| compound | symmetry | method | G [GPa] |
|---|---|---|---|
| Li3Mn2TaO6 | Fddd, No. 70 | ML-r2SCAN+U | 60 |